Compound, Symmetry, Case, Method, Remark, Defect formation energy at mid-gap [eV]
InZn3AgS5, "P1, #1", "In-site Ti, growth conditions most conducive to defect formation", ML-r2SCAN with HSE06 band edges, further charges may be stable, 0.77
NbTaNa2Te4, "Pmmn, #59", "Na antisite on the Nb site, growth conditions most conducive to defect formation", ML-r2SCAN with HSE06 band edges, further charges may be stable, 1.71
Cs2KNa2ReO6, C2/m, "O vacancy, in the growth that favours it most", ML-r2SCAN with HSE06 band edges, further charges may be stable, -0.73
CuYTeS, "P2_1/c, #14", "Y-site Mg, growth conditions most conducive to defect formation", ML-r2SCAN with HSE06 band edges, further charges may be stable, 0.82